Q: What does ML-r²SCAN give for NaCa<sub>6</sub>GdZr<sub>2</sub>Sn<sub>6</sub>O<sub>24</sub> (space group Cm, monoclinic)?
A: The estimated energy gap is 3.7 eV.

Task: estimate the ML-r2SCAN+rVV10 result for the Nb(110)/ML PtTe<sub>2</sub> contact.
Answer: unrelaxed separation energy per unit area 2.0 J/m^2

Task: estimate the ML-r²SCAN result for ZrPdP (space group I4/mmm) (remark: without LO-TO splitting).
Answer: highest Γ-point phonon frequency 346 1/cm

Q: What does ML-r²SCAN give for MoNiP<sub>8</sub> (space group P-31c, trigonal) (remark: without LO-TO splitting)?
A: The highest Γ-point phonon frequency is 467 1/cm.

Q: What does ML-r2SCAN+rVV10 give for La<sub>3</sub>Ta<sub>3</sub>Si<sub>2</sub>S<sub>17</sub> (space group P2, monoclinic)?
A: The modulus of rigidity is 20 GPa.

Task: estimate the ML-r²SCAN result for LiSrNpF<sub>8</sub> (space group I-4, tetragonal).
Answer: estimated energy gap 1.1 eV

Task: estimate the ML-r²SCAN result for Sc3Be on amorphous Al2O3 (remark: a learned potential made the glass; this method failed a lab check).
Answer: effective metal work function 3.5 eV

Q: What does ML-r2SCAN with HSE06 band edges give for a Na-site vacancy (VNa) in NaSrP (space group F-43m, cubic) (remark: further charges may be stable)?
A: The trap level E<sub>t</sub> − E<sub>v</sub> (0/-) is 0.4 eV.